Estimated by a model fitted to DFT

{"formula": "alpha-aluminum oxide", "sg": "R-3c, rhombohedral", "case": "Ca_Al-Sn_Al", "xc": "surrogate HSE06", "remark": "shallow levels aren't counted", "(0/-2) CTL above the VBM [eV]": 6.21}
{"formula": "rutile tin dioxide", "case": "Zr_Sn-Mn_i", "xc": "ML-predicted HSE06", "remark": "shallow levels aren't counted", "(+2/+1) CTL above the VBM [eV]": 2.14}
{"formula": "hafnia", "sg": "Pca2_1, orthorhombic", "case": "F_O-La_Hf", "xc": "ML-predicted HSE06", "remark": "shallow levels aren't counted", "(+2/+1) CTL above the VBM [eV]": 0.42}
{"formula": "HZO", "sg": "Pc, monoclinic", "case": "C_Hf-Zn_Hf, atomically ordered alloy", "xc": "estimated HSE06", "remark": "shallow levels aren't counted", "(-2/-4) CTL above the VBM [eV]": 4.61}
{"formula": "2H-tungsten disulfide", "case": "C_S-K_i", "xc": "surrogate HSE06", "remark": "shallow levels aren't counted", "(0/-1) CTL above the VBM [eV]": 0.77}
{"formula": "molybdenite (molybdenum disulphide)", "sg": "P6_3/mmc, hexagonal", "case": "Sc_Mo-v_Mo", "xc": "surrogate HSE06", "remark": "shallow levels aren't counted", "(0/-1) CTL above the VBM [eV]": 0.01}
{"formula": "IGZO", "sg": "P2/m, monoclinic", "case": "Mg_Ga-Sn_In, atomically ordered alloy", "xc": "surrogate HSE06", "remark": "shallow levels aren't counted", "(+1/0) CTL above the VBM [eV]": 0.11}
{"formula": "aluminum nitride", "case": "Mn_Al-Li_i", "xc": "estimated HSE06", "remark": "shallow levels aren't counted", "(+2/+1) CTL above the VBM [eV]": 0.7}
{"formula": "C", "sg": "Fd-3m", "case": "Be on C's site next to interstitial O", "xc": "ML-HSE06", "remark": "shallow levels aren't counted", "(-1/-2) CTL above the VBM [eV]": 3.88}
{"formula": "monoclinic ZrO2", "sg": "P21/c", "case": "Lu on Zr's site next to interstitial O", "xc": "ML-HSE06", "remark": "shallow levels aren't counted", "(+2/+1) CTL above the VBM [eV]": 0.43}
{"formula": "diamond-cubic Ge", "sg": "Fd-3m", "case": "Te on Ge's site next to interstitial Li", "xc": "surrogate HSE06", "remark": "shallow levels aren't counted", "(+3/+1) CTL above the VBM [eV]": 0.44}
{"formula": "gallium nitride", "case": "Y_Ga-N_i", "xc": "surrogate HSE06", "remark": "shallow levels aren't counted", "(+2/+1) CTL above the VBM [eV]": 0.46}